Learned estimates of DFT results for materials that may not exist

1. largely disordered Ca3Pt–a-HfO2 interface, with 7 interfacial O atoms per nm²: ML-DFT (r2SCAN) (remark: a learned potential made the glass) unrelaxed W_sep 3.09 J/m^2
2. crystalline Mo3HfN4–a-SiO2 interface: ML-DFT (r2SCAN) (remark: a learned potential made the glass) unrelaxed W_sep 1.08 J/m^2
3. AlSn on amorphous ZrO2: ML-DFT (r2SCAN) (remark: a learned potential made the glass) unrelaxed W_sep 1.61 J/m^2
4. Co3Tl–a-SiO2 interface: ML-DFT (r2SCAN) (remark: a learned potential made the glass) unrelaxed W_sep 0.11 J/m^2
5. AlMg–a-HfO2 interface, with 4.5 interfacial O atoms per nm²: ML-DFT (r2SCAN) (remark: a learned potential made the glass) unrelaxed W_sep 3.29 J/m^2
6. Co3Mo–a-SiO2 interface: ML-DFT (r2SCAN) (remark: a learned potential made the glass) unrelaxed W_sep 1.10 J/m^2
7. Tl3Ir on amorphous ZrO2: ML-DFT (r2SCAN) (remark: a learned potential made the glass) unrelaxed W_sep 0.33 J/m^2
8. Pd3Sc–a-HfO2 interface: ML-DFT (r2SCAN) (remark: a learned potential made the glass) unrelaxed W_sep 2.44 J/m^2